Estimates for ideal, clean interfaces

At the surrogate r²SCAN+rVV10 level, Pm-3n Mo3Si(111) on I4/mmm Sr4As2O(001) (remark: this method failed a lab check: work of separation) shows a separation work of 1.6 J/m^2.

At the surrogate r²SCAN+rVV10 level, Os(0001)/Si-ended A15-structured V<sub>3</sub>Si(111) (remark: this method has passed no lab check, and failed one on pairs that react) shows an ideal work of separation (W<sub>sep</sub>) of 4.77 J/m^2.

According to surrogate r²SCAN+rVV10, the tetragonal V<sub>5</sub>Si<sub>3</sub>(100)/hexagonal YSi<sub>2</sub>(11-20) interface has a separation work of 3.31 J/m^2.

According to surrogate r²SCAN+rVV10, the tetragonal NbRu(111)/tetragonal MnAl(001) interface has a separation work of 4.42 J/m^2.

According to surrogate r²SCAN+rVV10, the hexagonal ThNi<sub>2</sub>(10-11)/orthorhombic SnWO<sub>4</sub>(010) interface (remark: this method failed a lab check: work of separation) has a separation work of 2.11 J/m^2.

According to surrogate r²SCAN+rVV10, P63/mmc Hf(0001) on P4/mmm MnPt(101) has a separation work of 4.27 J/m^2.

At the surrogate r²SCAN+rVV10 level, I4/mcm Ba3SiO5(112) on R3m GeTe(11-20) shows a separation work of 0.42 J/m^2.

At the surrogate r²SCAN+rVV10 level, the cubic Fe(100)/cubic RbGeI<sub>3</sub>(100) interface (remark: this method failed a lab check: work of separation) shows a separation work of 1.26 J/m^2.

At the surrogate r²SCAN+rVV10 level, the cubic CoSi<sub>2</sub>(111)/cubic ZnS(111)B interface (remark: this method failed a lab check: work of separation) shows a separation work of 1.07 J/m^2.

According to surrogate r²SCAN+rVV10, the rhombohedral Sr<sub>2</sub>NI(0001)/cubic CaS(100) interface has a separation work of 0.2 J/m^2.

At the surrogate r²SCAN+rVV10 level, the cubic ZrRh<sub>3</sub>(100)/cubic TaN(100) interface shows a separation work of 3.95 J/m^2.

At the surrogate r²SCAN+rVV10 level, the orthorhombic CaSnO<sub>3</sub>(010)/orthorhombic Ca<sub>3</sub>Ti<sub>2</sub>O<sub>7</sub>(100) interface shows a separation work of 2.94 J/m^2.

At the surrogate r²SCAN+rVV10 level, the orthorhombic Cu<sub>2</sub>MgSiS<sub>4</sub>(010)/trigonal HfS<sub>2</sub>(0001) interface shows a separation work of 0.31 J/m^2.

According to surrogate r²SCAN+rVV10, the tetragonal TeO<sub>2</sub>(100)/tetragonal HfGeO<sub>4</sub>(001) interface has a separation work of 0.42 J/m^2.

At the surrogate r²SCAN+rVV10 level, the cubic ScRh<sub>3</sub>(100)/hexagonal AuSn(10-10) interface shows a separation work of 2.81 J/m^2.

According to surrogate r²SCAN+rVV10, Zr(0001) on Y2Si2O7(110) (thortveitite structure) (remark: this method failed a lab check: a work of adhesion's change between two substrates) has an ideal work of separation (W<sub>sep</sub>) of 1.68 J/m^2.